| crystal | functional | remark | modulus of elasticity [GPa] |
|---|---|---|---|
| amorphous niobium-antimony-selenium (13 at.% Nb, 62 at.% Sb and 25 at.% Se) | ML-r²SCAN+rVV10 | a learned potential made the glass | 33.5 |
| a-Mg₂₅.₅Pb₂₄.₅O₅₀ | ML-r²SCAN+rVV10 | a learned potential made the glass | 51.8 |
| amorphous scandium-carbon-nitrogen (86 at.% Sc, 6 at.% C and 8 at.% N) | ML-r2SCAN | a learned potential made the glass; the modulus is about 15% above a fully relaxed glass's | 62 |
| nickel-barium-silicon metallic glass (87 at.% Ni, 10 at.% Ba and 3 at.% Si) | ML-r2SCAN | a learned potential made the glass; the modulus is about 15% above a fully relaxed glass's | 80 |
| amorphous Fe54Zr25Al21 oxide | ML-r²SCAN+rVV10 | a learned potential made the glass | 120 |
| amorphous Al48Hf35W17 oxide | ML-r²SCAN+rVV10 | a learned potential made the glass | 116 |
| amorphous germanium-tellurium-sulfur (37 at.% Ge, 55 at.% Te and 8 at.% S) | ML-r²SCAN+rVV10 | a learned potential made the glass | 23.5 |
| a-P₂₂.₄B₈.₇O₆₈.₉ | ML-r²SCAN+rVV10 | a learned potential made the glass | 51.9 |
| amorphous Ta69Si18Ga13 oxide | ML-r²SCAN+rVV10 | a learned potential made the glass | 83 |
| amorphous cobalt-titanium-hydrogen (63 at.% Co, 28 at.% Ti and 9 at.% H, density 2.915 g/cm³) | ML-r²SCAN+rVV10 | a learned potential made the glass | 226 |
| amorphous gallium-titanium-selenium (13 at.% Ga, 6 at.% Ti and 81 at.% Se) | ML-r²SCAN+rVV10 | a learned potential made the glass | 18.3 |
| cobalt-hafnium-zirconium metallic glass (85 at.% Co, 10 at.% Hf and 5 at.% Zr) | ML-r2SCAN | a learned potential made the glass; the modulus is about 15% above a fully relaxed glass's | 148 |
| a-C:H (16 at.% H, density 2.063 g/cm³) | ML-r²SCAN+rVV10 | a learned potential made the glass | 214 |
| a-Si₂₄.₆Mg₈.₇Ti₂.₉O₆₃.₈ | ML-r²SCAN+rVV10 | a learned potential made the glass | 77 |
| a-Si₁₃.₉B₇.₆Al₆.₉P₆.₂O₆₅.₃ | ML-r²SCAN+rVV10 | a learned potential made the glass | 56 |
| iron-hafnium-boron metallic glass (65 at.% Fe, 15 at.% Hf and 20 at.% B) | ML-r2SCAN | a learned potential made the glass; the modulus is about 15% above a fully relaxed glass's | 157 |
| a-Zr₂₅.₆Al₄.₈Ti₃.₈O₆₅.₉ | ML-r²SCAN+rVV10 | a learned potential made the glass | 140 |
| a-Hf₁₅.₅Lu₁₁.₃Ti₈.₅O₆₄.₈ | ML-r²SCAN+rVV10 | a learned potential made the glass | 132 |
| a-Hf₂₅.₉P₆.₅Nb₃.₆O₃₇.₇N₂₆.₂ | ML-r²SCAN+rVV10 | a learned potential made the glass | 147 |
| amorphous gallium-tellurium-selenium (33 at.% Ga, 47 at.% Te and 20 at.% Se) | ML-r²SCAN+rVV10 | a learned potential made the glass | 26.5 |
| a-Si₁₇.₃Ti₁₆O₆₆.₇ | ML-r²SCAN+rVV10 | a learned potential made the glass | 71 |
| a-B₂₈.₈Zr₇.₅Ca₆.₂Pb₁.₈O₃₄.₅N₂₁.₂ | ML-r²SCAN+rVV10 | a learned potential made the glass | 76 |
| amorphous In76Mg13Ga11 oxide | ML-r²SCAN+rVV10 | a learned potential made the glass | 112 |
| amorphous Ga21Zn21Se58 | ML-r²SCAN+rVV10 | a learned potential made the glass | 37.1 |